Rough figures, taken from calculations and perturbed at random.

In the case of the magnesium–phosphorus complex (Mg_Ga–P_N) in α-gallium mononitride (remark: Mg_Ga–P_N can rearrange into a lower defect), the binding energy (positive if they attract) (between neutral defects) from approximate HSE06 is about 0.23 eV.
We report the approximate HSE06 binding energy (positive if they attract) (between neutral defects) for the tin–tellurium complex (Sn_Si–Te_Si) in diamond cubic elemental silicon as 0.43 eV.
Note on the carbon–phosphorus complex (C_Si–P_Si) in beta-trisilicon tetranitride (P6_3/m): binding energy (positive if they attract) (between neutral defects) with approximate HSE06 is 2.0 eV.
For the carbon–hydrogen complex (C_B–H_i) in boron nitride (BN) (F-43m), the approximate HSE06 binding energy (positive if they attract) (between neutral defects) is about 4.43 eV.
With exchange and correlation described by approximate HSE06, the binding energy (positive if they attract) (between neutral defects) for the hafnium–zirconium complex (Hf_Y–Zr_Y) in cubic yttrium sesquioxide (Ia-3) is 0.42 eV.
The approximate HSE06 number for the binding energy (positive if they attract) (between neutral defects) of the silicon–silicon complex (Si_As–Si_As) in ZB gallium monoarsenide is about -0.19 eV.
Applied to the gallium–silicon complex (Ga_Al–Si_Al) in w-aluminium nitride, approximate HSE06 gives the binding energy (positive if they attract) (between neutral defects) as about 0.12 eV.
For the fluorine–vacancy complex (F_O–V_O) in anatase titanium(IV) oxide (I4_1/amd), the approximate HSE06 binding energy (positive if they attract) (between neutral defects) is -0.52 eV.
Note that the approximate HSE06 binding energy (positive if they attract) (between neutral defects) for the nitrogen–hydrogen complex (N_O–H_i) in cubic scandium sesquioxide is about 4.71 eV.
Density functional theory with approximate HSE06 puts the binding energy (positive if they attract) (between neutral defects) for the aluminum–germanium complex (Al_Si–Ge_Si) in quartz (silicon(IV) oxide) (P3_221) at -0.1 eV.
Modelling the silicon–nitrogen complex (Si_C–N_i) in 4H-carborundum (remark: Si_C–N_i(0) is lower with its parts further apart; Si_C–N_i can rearrange into a lower defect; N_i can rearrange into a lower defect) with approximate HSE06, one finds that the binding energy (positive if they attract) (between neutral defects) is about 0.06 eV.
The approximate HSE06 result for the binding energy (positive if they attract) (between neutral defects) of the sulfur–fluorine complex (S_O–F_i) in quartz (silicon(IV) oxide) (P3_221) (remark: F_i can rearrange into a lower defect) is 1.7 eV.
The approximate HSE06 functional places the binding energy (positive if they attract) (between neutral defects) for the arsenic–iron complex (As_N–Fe_Ga) in hexagonal gallium mononitride at -0.14 eV.
We report the approximate HSE06 binding energy (positive if they attract) (between neutral defects) for the gallium–lithium complex (Ga_Si–Li_i) in elemental silicon-I as about 1.71 eV.
For the scandium–hydrogen complex (Sc_Mg–H_i) in rock-salt magnesium monoxide, the binding energy (positive if they attract) (between neutral defects) at the approximate HSE06 level of theory is 3.6 eV.
Approximate HSE06 predicts the binding energy (positive if they attract) (between neutral defects) for the tin–chlorine complex (Sn_Si–Cl_i) in diamond cubic elemental silicon (Fd-3m) to be about -0.33 eV.
For the carbon–tantalum complex (C_O–Ta_Hf) in monoclinic hafnium(IV) oxide (P2_1/c), the approximate HSE06 binding energy (positive if they attract) (between neutral defects) is 3.14 eV.
